A fitted model's guesses (not calculations)

Within ML-HSE06 with spin–orbit coupling, the interface of AlGaAs (Al content 25%) with GaAs on a (001) Si₀.₅Ge₀.₅ substrate (remark: this method failed a lab check) is found to have a conduction band step from Al₀.₂₅Ga₀.₇₅As to GaAs of -0.1 eV.
the interface of InP with InAsP (P content 6.25%) on a (001) InP substrate was studied in ML-HSE06 with spin–orbit coupling (remark: this method failed a lab check), where its conduction band step from InP to InAs₀.₉₃₇₅P₀.₀₆₂₅ equals -0.4 eV.
Within ML-HSE06 with spin–orbit coupling, Al0.5625Ga0.4375As/GaP on GaAs(110) (remark: this method failed a lab check) is found to have a conduction band step from Al₀.₅₆₂₅Ga₀.₄₃₇₅As to GaP of -0.2 eV.
Within ML-HSE06 with spin–orbit coupling, the interface of AlAsSb (Sb content 68.75%) with AlP on a (001) InP substrate (remark: this method failed a lab check) is found to have a conduction band step from AlAs₀.₃₁₂₅Sb₀.₆₈₇₅ to AlP of -0.6 eV.
Within ML-HSE06 with spin–orbit coupling, In0.0625Ga0.9375As0.8125P0.1875/In0.375Al0.625P on In0.125Ga0.875As(001) (remark: this method failed a lab check) is found to have a conduction band step from In₀.₀₆₂₅Ga₀.₉₃₇₅As₀.₈₁₂₅P₀.₁₈₇₅ to In₀.₃₇₅Al₀.₆₂₅P of 0.1 eV.
Within ML-HSE06 with spin–orbit coupling, Ga0.25Al0.75As0.4375Sb0.5625/AlAs0.0625Sb0.9375 on InAs(110) (remark: this method failed a lab check) is found to have a conduction band step from Ga₀.₂₅Al₀.₇₅As₀.₄₃₇₅Sb₀.₅₆₂₅ to AlAs₀.₀₆₂₅Sb₀.₉₃₇₅ of 0.2 eV.
Within ML-HSE06 with spin–orbit coupling, the interface of GaAsSb (Sb content 68.75%) with InAsP (P content 56.25%) on a (110) GaSb substrate (remark: this method failed a lab check) is found to have a conduction band step from GaAs₀.₃₁₂₅Sb₀.₆₈₇₅ to InAs₀.₄₃₇₅P₀.₅₆₂₅ of -0.3 eV.
Within ML-HSE06 with spin–orbit coupling, In0.125Ga0.875As/In0.5Al0.5As0.25P0.75 on AlAs0.875Sb0.125(001) (remark: this method failed a lab check) is found to have a conduction band step from In₀.₁₂₅Ga₀.₈₇₅As to In₀.₅Al₀.₅As₀.₂₅P₀.₇₅ of 0.5 eV.
Within ML-HSE06 with spin–orbit coupling, Si0.90625Ge0.09375/In0.3125Al0.625Ga0.0625As on Si0.9375Ge0.0625(110) (remark: this method failed a lab check) is found to have a conduction band step from Si₀.₉₀₆₂₅Ge₀.₀₉₃₇₅ to In₀.₃₁₂₅Al₀.₆₂₅Ga₀.₀₆₂₅As of 0.0 eV.
the interface of In₀.₁₈₇₅Ga₀.₈₁₂₅P₀.₈₁₂₅Sb₀.₁₈₇₅ with In₀.₁₂₅Ga₀.₈₇₅As₀.₅₆₂₅Sb₀.₄₃₇₅ on a (110) GaAs substrate was studied in ML-HSE06 with spin–orbit coupling (remark: this method failed a lab check), where its conduction band step from In₀.₁₈₇₅Ga₀.₈₁₂₅P₀.₈₁₂₅Sb₀.₁₈₇₅ to In₀.₁₂₅Ga₀.₈₇₅As₀.₅₆₂₅Sb₀.₄₃₇₅ equals -0.3 eV.
Within ML-HSE06 with spin–orbit coupling, the interface of AlGaP (Al content 68.75%) with Al₀.₁₈₇₅Ga₀.₈₁₂₅P₀.₈₇₅Sb₀.₁₂₅ on a (110) Al₀.₃₇₅Ga₀.₆₂₅P substrate (remark: this method failed a lab check) is found to have a conduction band step from Al₀.₆₈₇₅Ga₀.₃₁₂₅P to Al₀.₁₈₇₅Ga₀.₈₁₂₅P₀.₈₇₅Sb₀.₁₂₅ of 0.2 eV.
Within ML-HSE06 with spin–orbit coupling, the interface of InGaAs (In content 37.5%) with MgS on a (110) GaAs substrate (remark: this method failed a lab check) is found to have a conduction band step from In₀.₃₇₅Ga₀.₆₂₅As to MgS of 0.9 eV.